Surrogate-model predictions

formula & space group & system & functional & remark & result \\
\hline
rock-salt MgO & - & nearest-neighbor pair of S replacing an O atom and Ge on the Mg site & ML-HSE06 & - & binding energy for Ge_Mg(-2) + S_O(0) → Ge_Mg–S_O(-2) 0.93 eV \\
2H-WS2 & P63/mmc & first-neighbour pair formed by the Si-on-W substitution and an interstitial Na atom & ML-HSE06 & shallow levels aren't counted & transition level for 0/-1 relative to the VBM 0.17 eV \\
rutile TiO2 & - & complex of substitutional Lu on the Ti sublattice and a C atom at an interstitial site & surrogate HSE06 & shallow levels aren't counted & position of the +3/+1 level above the VBM 2.24 eV \\
alpha-Al2O3 & - & H interstitial paired with a single Mn interstitial at nearest-neighbour distance & ML-predicted HSE06 & shallow levels aren't counted & location of ε(+2/+1) above the valence band edge 4.46 eV \\
cubic BN & - & 1NN complex of substitutional Zn on the B site with an extra Ni atom between lattice sites & ML-predicted HSE06 & - & fixed-charge binding energy (q = 0) 1.39 eV \\
diamond & - & As substituting for C next to a Li interstitial & estimated HSE06 & - & binding energy (positive if they attract) (As_C(+1) + Li_i(0) → As_C–Li_i(+1)) 1.02 eV \\
4H-SiC & P63mc & O on Si's site next to Ti on C's site & estimated HSE06 & - & stabilization energy of the pair in O_Si(+1) + Ti_C(+1) → O_Si–Ti_C(+2) 2.62 eV \\
HfO2 & - & substitutional Ba on the Hf sublattice diffusing with a Hf vacancy in the -6 charge state, monoclinic & ML-estimated r2SCAN & - & migration energy 3.26 eV \\